Please note that all values here are machine-learned estimates of the indicated method's results, not actual calculations or measurements. Some random noise has been added.

System: Zn (0001) on V-terminated V$_3$Si (111) with 5.3 chlorine atoms per square nanometre between them (remark: not checked against measurements); functional: ML-estimated r2SCAN; relaxed separation work (lower of the values for leaving the impurity on the film or on the substrate): 0.41 J/m2.
The ML-estimated r²SCAN+rVV10 value of the film-substrate work of separation (including relaxation, with the impurity remaining on the surface where it is more stable) for the Cu$_3$Au (111)/VB (101) interface with carbon at 1/3 monolayer coverage (remark: this method has passed no lab check, and failed one on pairs that react) is 2.52 J/m2.
Property: work of separation (relaxed, with the impurity staying on whichever surface gives the lower energy); system: Rh (111) on O-terminated PdCoO$_2$ (0001) with 1.3e15 boron atoms per square centimetre where the two meet (remark: this method has passed no lab check, and failed one on pairs that react); ML-estimated r²SCAN+rVV10 value: 4.3 J/m2.
Note on Pt (001) in contact with Pd$_2$Si (11-21) across an interface containing nitrogen at 9.4 atoms per nm² (remark: this method has passed no lab check, and failed one on pairs that react): film-substrate work of separation (including relaxation, with the impurity remaining on the surface where it is more stable) with ML-estimated r²SCAN+rVV10 is 1.4 J/m2.
What does ML-estimated r2SCAN give for the work of separation (relaxed, with the impurity staying on whichever surface gives the lower energy) of the Al$_3$Sc (111)/AlF$_3$ (01-12) stack with silicon impurities at 7.6e14 cm⁻² between the layers (remark: not checked against measurements)? about 0.6 J/m2.
The ML-estimated r2SCAN work of adhesion (energy per area to part the interface into relaxed surfaces, leaving the impurity where the energy is lower) for the Sn (100)/Hf-terminated SrHfO$_3$ (101) junction incorporating 3.0 atoms/nm² of sulfur (remark: not checked against measurements) is about 0.39 J/m2.
Applied to Cu (111) in contact with corundum-structured Al$_2$O$_3$ (0001) across an interface containing 8.9 chlorine atoms per square nanometre (remark: not checked against measurements), ML-estimated r2SCAN gives the relaxed adhesion energy (work per area to split the interface, minimized over which surface keeps the impurity) as 0.3 J/m2.
For the interfacial work of separation (both surfaces relaxed, impurity retained by the one that binds it more strongly) of Al-terminated V$_2$AlC (0001) coated with Cu (001), with 6.0 atoms/nm² of magnesium at the boundary (remark: this method has passed no lab check, and failed one on pairs that react), ML-estimated r²SCAN+rVV10 yields about 2.03 J/m2.
The ML-estimated r2SCAN prediction for the interfacial work of separation of Sb (0001)/LaGaO$_3$ (120) with titanium at a coverage of 2/3 ML between film and substrate (remark: not checked against measurements) is 1.04 J/m2.
We consider the interface between NiAl (110) and VB (101) containing 1/2 ML of nitrogen (remark: this method has passed no lab check, and failed one on pairs that react), for which the ML-estimated r²SCAN+rVV10 work of separation (relaxed, with the impurity staying on whichever surface gives the lower energy) is 1.9 J/m2.
The ML-estimated r²SCAN+rVV10 prediction for the relaxed work of separation (impurity left on the energetically preferred surface) of Fe (110) on NaCl (110) with an amount of hydrogen equivalent to 0.58 ML between them (remark: this method failed a lab check: a work of adhesion's change between two substrates) is 0.47 J/m2.
